Predictions of a model fitted to DFT for real and hypothetical materials

ScMoN2 [Pnma]
functional: ML-r2SCAN
highest plasma frequency: 2.00 eV

Ta4GeC2Bi [P-6m2]
functional: ML-r2SCAN
absorption of a small sphere in water (400 to 700 nm): 14.3 μm²/μm³

NbAuPt4 [P6/mmm]
functional: ML-r2SCAN
rms Fermi velocity: 5.07 ×10⁵ m/s

Ni₃Y₂Ge [P6₃/mmc, No. 194]
functional: ML-r2SCAN
lowest plasmon: 14.9 eV

Zn₃La₁₀Ge [C2/c, No. 15]
functional: ML-r2SCAN
elastic constant (C33): 56 GPa

Ga₂LaBaGe₄ [R3m, No. 160]
functional: ML-r2SCAN
interband ε2 (1.25 eV): 20.7

orthorhombic SnCaO₃
functional: ML-r²SCANh, of the electrons alone, at long wavelengths
refractive index: 1.94

Ir₇La₂ [R3̄m, No. 166], neutral Ir vacancy, Ir-rich limit
functional: ML-r2SCAN
unrelaxed formation energy: 1.16 eV